Rough figures, taken from calculations and perturbed at random.

Within approximate r2SCAN+rVV10 with HSE06 band edges, the valence band offset Ev(bottom layer) − Ev(top layer) for a bilayer with WTeSe on top of HfS2 (remark: this method failed a lab check: barrier for holes) comes to -1.4 eV.
According to approximate r2SCAN meta-GGA, the partitioning energy (bulk Al0.25Ga0.75N minus bulk GaN) for Sn in place of Al or Ga at the interface of Al0.25Ga0.75N on GaN(0001) (2.85×10¹⁴ per cm²) equals 0.13 eV.
Method: approximate HSE06 hybrid DFT; property: transition level ε(1+/0) measured from the VBM; structure: the Si_As-Ga_As complex in zincblende GaAs (F-43m); value: 0.22 eV.
Turning to SnSe(010) [Cmcm] grown on CuSbS2(001), the approximate r2SCAN+rVV10 with HSE06 band edges conduction band offset Ec(film) − Ec(substrate) amounts to about -0.7 eV.
Density functional theory with approximate PBE0 puts the transition level ε(1+/1-) measured from the VBM for the O_i-Ta_Zr complex in monoclinic ZrO2 (P21/c) (remark: Ta_Zr–O_i(+1) is lower with its parts further apart) at 2.8 eV.
The approximate HSE06 hybrid DFT segregation energy E_seg from the In0.5Ga0.5As interior for a substitutional Fe impurity (Ga or In site) at the In0.5Ga0.5As/InP(001) interface (1.43·10¹⁴ at./cm²) is -0.14 eV.
The predicted transition level ε(1+/0) measured down from the CBM for the Sc_Ga-B_Ga complex in wurtzite GaN (P63mc), using approximate HSE06 hybrid DFT, is about 2.90 eV.
Here the energy barrier for migration within the (0 0 1) plane for interstitial molybdenum (Mo_i) diffusion in hexagonal La2O3 (+2 charge state) (remark: The lowest form's or the saddle's largest moves, in the smaller cell and then in HSE06, add up to over 0.8 Å, so HSE06's value is less sure; If the spin changes on the way, to 2 unpaired electrons, the barrier in r2SCAN could be as low as 2.43 eV; If the spin changes on the way, to 2 unpaired electrons, the barrier in HSE06 could be as low as 2.43 eV) is given by approximate r2SCAN meta-GGA as 2.9 eV.
Approximate r2SCAN+rVV10 with HSE06 band edges | MoTeS on Mo0.25W0.75Se2 | conduction band offset Ec(top layer) − Ec(bottom layer) | about -1.3 eV
The approximate HSE06 hybrid DFT data give the transition level ε(0/1-) measured down from the CBM for the P_N-Mn_Ga complex in α-GaN as 0.8 eV.
